A fitted model's guesses.

When the O(B) defect in indium borate in P6₃/m, hexagonal (in the growth limit that most favours this defect) is calculated with ML-r2SCAN with HSE06 band edges (remark: further charges may be stable), the formation energy with Fermi level in mid gap is 5.5 eV.
When the Pd(Al) defect in copper aluminum disulfide in I4̄2d, tetragonal (in the growth limit that most favours this defect) is calculated with ML-r2SCAN with HSE06 band edges (remark: further charges may be stable), the formation energy with Fermi level in mid gap is 0.8 eV.
When the P(Ge) defect in Ba₂Ge in Pnma, orthorhombic (in the growth limit that most favours this defect) is calculated with ML-r2SCAN with HSE06 band edges (remark: further charges may be stable), the formation energy with Fermi level in mid gap is -0.1 eV.
When the Oᵢ defect in BaLaMgAsO₆ in F4̄3m, cubic (in the growth limit that most favours this defect) is calculated with ML-r2SCAN with HSE06 band edges (remark: further charges may be stable), the formation energy with Fermi level in mid gap is 3.6 eV.
When the Va(O) defect in HfV₂MoO₁₀ in Pc, monoclinic (in the growth limit that most favours this defect) is calculated with ML-r2SCAN with HSE06 band edges (remark: further charges may be stable), the formation energy with Fermi level in mid gap is 0.0 eV.
We ran ML-r2SCAN with HSE06 band edges on C on Pb's site in PbMo3O7 in P21/m (in the growth that favours it most) (remark: further charges may be stable) and found that its formation energy with Fermi level in mid gap is 3.1 eV.
We ran ML-r2SCAN with HSE06 band edges on the Oᵢ defect in GdCsO₂ in R3̄m, rhombohedral (in the growth limit that most favours this defect) (remark: further charges may be stable) and found that its formation energy with Fermi level in mid gap is 1.7 eV.
When the Vac(H) defect in (H₃O)NaTeO₄ in Pna2₁, orthorhombic (in the growth limit that most favours this defect) is calculated with ML-r2SCAN with HSE06 band edges (remark: further charges may be stable), the formation energy with Fermi level in mid gap is 0.8 eV.